Estimates from a network trained on simulations for real and hypothetical materials (not simulated directly):

Task: estimate the ML-r2SCAN result for amorphous (Al$_{2}$O$_{3}$)$_{0.692}$(Nb$_{2}$O$_{5}$)$_{0.231}$(ZrO$_{2}$)$_{0.077}$ (remark: a learned potential made the glass).
Answer: static dielectric constant 12.6

Q: What does ML-r2SCAN give for amorphous Ge₃₀Si₁₄Te₅₆ (remark: a learned potential made the glass)?
A: The static dielectric constant is 20.2.

Q: What does ML-r2SCAN give for amorphous Hf₀.₃₈Al₀.₂₄Mg₀.₂₁Ta₀.₁₇O₁.₇₅₅ (remark: a learned potential made the glass)?
A: The static dielectric constant is 15.3.

Q: What does ML-r2SCAN give for amorphous H₅Zr₉₅ (ρ = 2.243 g/cm³) (remark: a learned potential made the glass)?
A: The static dielectric constant is 16.7.

Task: estimate the ML-r2SCAN result for amorphous Sn49Se51 (remark: a learned potential made the glass).
Answer: static dielectric constant 27.6

Q: What does ML-r2SCAN give for amorphous As₈Hf₂₇Se₆₅ (remark: a learned potential made the glass)?
A: The static dielectric constant is 16.7.

Task: estimate the ML-r2SCAN result for amorphous Hf58Y30B12 oxide (remark: a learned potential made the glass).
Answer: static dielectric constant 17.7

Task: estimate the ML-r2SCAN result for amorphous Sb₁₄Se₈₆ (remark: a learned potential made the glass).
Answer: static dielectric constant 13.2